crystal; symmetry; theory; remark; result
H1 Lu1 Na2 O3; P2₁/c; ML-r2SCAN; without LO-TO splitting; highest zone-center phonon frequency 3144 cm⁻¹
Y2ScGeN2; P63/mmc; ML-r2SCAN; -; shear modulus 88 GPa